A fitted model's guesses for real and hypothetical materials (not simulated directly).

[an ML model of the study of adsorption in HSE06+D4 (starting from r2SCAN's structures)] TiAuSi (F-43m, no. 216), (1 0 0) face: adsorption energy ΔE_N calculated with HSE06+D4 = -1.35 eV
[ML-RPBE] MgFe₄B₄ (P4₂/n, no. 86), (1 0 0) face: S adsorption energy (RPBE) = -1.85 eV
[an ML model of the study of adsorption in HSE06 (starting from r2SCAN's structures)] YCu₈Pt₁₁ (I4/mmm, no. 139), (2 1 1) face: E_ads of CO (HSE06) = -2.04 eV
[ML-RPBE] La₂HfTcO₇ (C222₁, no. 20), (0 1 1) face: N adsorption energy (RPBE) = 0.75 eV
[ML-RPBE] MgHf₃O (Cmcm, no. 63), (1 3 1) face: H adsorption energy (RPBE) = -0.98 eV
[an ML model of the study of adsorption in HSE06+D4 (starting from r2SCAN+rVV10's structures)] Ag₂BeSiTe₄ (I-42m, no. 121), (0 0 1) face: adsorption energy ΔE_O calculated with HSE06+D4 = 0.92 eV
[ML-RPBE] Cu₃VS₄ (I-42m, no. 121), (0 0 1) face: RPBE adsorption energy of CO = -0.40 eV
[ML-RPBE] La₃Pt₂Al₉ (Immm, no. 71), (1 0 3) face: H adsorption energy (RPBE) = -0.41 eV
[ML-BEEF-vdW, on RPBE's structures] ZnHfSi (Pnma, no. 62), (0 1 0) face: energy of adsorption Ead of hydrogen at the BEEF-vdW level = -0.41 eV
[ML-r2SCAN] Ni₂AsP₂ (C2/m, no. 12), (1 0 0) face: adsorption energy of OH calculated with the r²SCAN functional = -0.13 eV
[an ML model of the study of adsorption in HSE06 (starting from r2SCAN's structures)] Ir₂Bi₂Ge (P-3m1, no. 164), (01-11) face: E_ads of CO (HSE06) = -1.63 eV
[ML-RPBE] Sc6PdAl3 (P21/m), (20-1) surface: O adsorption energy (RPBE) = -3.30 eV
[ML-RPBE] Ir₄Au₃In (P4/mmm, no. 123), (2 2 1) face: O adsorption energy (RPBE) = 0.75 eV
[ML-BEEF-vdW, on RPBE's structures] Pb3Te (Pm-3n), (110) surface: energy of adsorption Ead of chlorine at the BEEF-vdW level = -0.66 eV
[ML-RPBE] Ti₅TaN₃ (C2/m, no. 12), (0 1 0) face: H adsorption energy (RPBE) = -1.05 eV
[an ML model of the study of adsorption in HSE06 (starting from r2SCAN's structures)] Ru₂Zn₂P (P4/mbm, no. 127), (1 1 0) face: O adsorption energy (HSE06) = 0.31 eV
[an ML model of the study of adsorption in HSE06 (starting from r2SCAN+rVV10's structures)] ZnIr₂S₄ (Fd-3m, no. 227), (1 1 1) face: E_ads of CO (HSE06) = -2.03 eV
[ML-BEEF-vdW, on RPBE's structures] Mn₃Pd (P-4m2, no. 115), (0 0 1) face: energy of adsorption Ead of hydrogen at the BEEF-vdW level = -0.32 eV
[an ML model of the study of adsorption in HSE06+D4 (starting from r2SCAN+D4's structures)] Ir₃ZnB₂ (Pmma, no. 51), (0 0 1) face: E_ads of CO (HSE06+D4) = -1.99 eV
[ML-BEEF-vdW, on RPBE's structures] U₆MoGe (R-3m, no. 166), (0001) face: energy of adsorption Ead of oxygen at the BEEF-vdW level = -2.21 eV
[ML-r2SCAN] ordered Mg₀.₂₅Cd₀.₇₅Se (P-43m, no. 215), (1 1 0) face: adsorption energy of OOH calculated with the r²SCAN functional = 3.88 eV
[ML-RPBE] SrMg9Ag2 (I41/amd), (210) surface: C adsorption energy (RPBE) = 2.83 eV
[an ML model of the study of adsorption in HSE06 (starting from r2SCAN's structures)] MgZn2AlS4 (P-42m), (110) surface: E_ads of CO (HSE06) = -0.65 eV
[ML-RPBE] BaGa₂O₄ (P2₁2₁2₁, no. 19), (1 1 0) face: O adsorption energy (RPBE) = 1.98 eV
[ML-RPBE] CaRhPtGe₂ (I-4m2, no. 119), (1 1 2) face: H adsorption energy (RPBE) = -0.21 eV
[an ML model of the study of adsorption in HSE06 (starting from r2SCAN's structures)] Ba13W3 (Amm2), (102) surface: E_ads of OH (HSE06) = -2.11 eV
[ML-r2SCAN] MgCo₃As₄Pd₃Pt₂ (Cmcm, no. 63), (0 1 0) face: E_ads(H) from r2SCAN = -0.27 eV
[ML-RPBE] CsNb₃Sn₅ (P6/mmm, no. 191), (10-10) face: H adsorption energy (RPBE) = -0.41 eV
[an ML model of the study of adsorption in HSE06 (starting from r2SCAN's structures)] SnCu₃AuBe (R3m, no. 160), (0001) face: S adsorption energy (HSE06) = -0.71 eV
[ML-RPBE] Be2Zn3Bi3Sb2 (R-3m), (20-25) surface: RPBE adsorption energy of COOH = -0.44 eV
[an ML model of the study of adsorption in HSE06 (starting from r2SCAN's structures)] Mg₂Zn₅ (I4/mmm, no. 139), (0 0 1) face: F adsorption energy (HSE06) = -1.45 eV
[an ML model of the study of adsorption in HSE06+D4 (starting from r2SCAN's structures)] BaNi₂Bi₂ (C2/m, no. 12), (2 0 -1) face: adsorption energy ΔE_H calculated with HSE06+D4 = -0.12 eV